Predictions of a model fitted to DFT for materials that may not exist (not simulated directly):

* In0.3125Al0.6875As0.5P0.5/Al0.3125Ga0.6875As0.75P0.25 on GaSb(001): ML-HSE06+SOC (remark: this method failed a lab check) CBO (Al$_{0.3125}$Ga$_{0.6875}$As$_{0.75}$P$_{0.25}$ − In$_{0.3125}$Al$_{0.6875}$As$_{0.5}$P$_{0.5}$) -0.2 eV
* cubic Cu(100)/monoclinic In$_{2}$Ge$_{2}$O$_{7}$(010) contact: ML-r2SCAN+rVV10 with HSE06 band edges (remark: this method failed a lab check) n-type Schottky barrier 0.6 eV
* In0.4375Ga0.5625As/Al0.125Ga0.875As0.1875Sb0.8125 on InP(110): ML-HSE06+SOC (remark: this method failed a lab check) VBO (In$_{0.4375}$Ga$_{0.5625}$As − Al$_{0.125}$Ga$_{0.875}$As$_{0.1875}$Sb$_{0.8125}$) -0.7 eV
* W(111)–1L arsenene interface: ML-r2SCAN+rVV10 unrelaxed work of adhesion 4.9 J/m²
* Ca$_{2}$NbW$_{2}$N$_{3}$ (P4, no. 75): ML-r²SCAN bulk resistivity at room temperature 33 micro-ohm cm
* interface between AuSn and SiGe(110): ML-r2SCAN with HSE06 band edges (remark: this method failed a lab check) n-type Schottky barrier 0.8 eV
* amorphous 79.5ZnO–20.5La$_{2}$O$_{3}$ (mol%): ML-r2SCAN+rVV10 (remark: a learned potential made the glass) volumetric mass density 5.9 g cm⁻³
* NaVO$_{3}$ (R3c, no. 161): ML-r²SCAN effective mass of holes 3 m0
* NiMoBO5 (P-1): ML-HSE06 estimated bandgap 1.9 eV
* Ag(001) bonded to SnO$_{2}$(100): ML-r2SCAN+rVV10 with HSE06 band edges n-type Schottky barrier -0.6 eV
* Cu$_{2}$C (P$\bar{3}$m1, no. 164): ML-r²SCAN formation energy per atom 0.3 eV/atom
* Cs$_{13}$Li$_{6}$Sb$_{16}$As$_{3}$(01$\bar{1}$1) surface (P3, no. 143): ML-r2SCAN+rVV10 surface formation energy 0.3 J/m²
* TbVSi (P4/nmm, no. 129): ML-PBEsol elastic shear modulus 50 GPa
* YB$_{2}$ (P6/mmm, no. 191), boron vacancy hopping, path: the easiest: ML-r2SCAN on a learned potential's paths migration barrier E$_{m}$ 2.5 eV
* amorphous 89Ta$_{2}$O$_{5}$–11Al$_{2}$O$_{3}$ (mol%): ML-r2SCAN+rVV10 (remark: a learned potential made the glass) volumetric mass density 7.1 g cm⁻³
* film of rhombohedral InGaZnO$_{4}$(11$\bar{2}$0) on hexagonal WS$_{2}$(0001): ML-r2SCAN+rVV10 with HSE06 band edges VBO (InGaZnO$_{4}$ − WS$_{2}$) -1.3 eV
* Mn4Zn (I4/m), (231) surface: ML-r²SCAN surface formation energy 1.7 J/m²
* Sr2F2Pt2As3 (I-4m2), (112) surface: ML-r²SCAN surface formation energy 0.5 J/m²
* Ag$_{6}$MgF$_{8}$ (R$\bar{3}$, no. 148): ML-r²SCAN estimated bandgap 1.0 eV
* GaVO$_{3}$ (C2/c, no. 15): ML-r2SCAN+U and HSE06 static relative permittivity 11
* Ir (Fm$\bar{3}$m, no. 225), dilute limit of Mo doping: ML-r²SCAN solution energy relative to the elemental solute -1.2 eV
* Sn(100) bonded to Hf-terminated SrHfO$_{3}$(010): ML-r2SCAN+rVV10 with HSE06 band edges n-type Schottky barrier 2.3 eV
* film of orthorhombic Sr$_{2}$Sn(001) on cubic AgCl(100): ML-r2SCAN+rVV10 with HSE06 band edges VBO (Sr$_{2}$Sn − AgCl) 2.2 eV
* interface between LaH$_{2}$ and GaAs(110): ML-r2SCAN with HSE06 band edges (remark: this method failed a lab check) n-type Schottky barrier 0.5 eV